# Surrogate-model predictions for materials that may not exist (not simulated directly)

ML-r2SCAN+U run on NaPr₂Cl₆ (P4₂/m) (remark: 4f levels left out) finished: predicted band gap = 0.65 eV
ML-r2SCAN run on CuAm2(SO4)2(MoO3)2 (P-1) finished: predicted band gap = 0.07 eV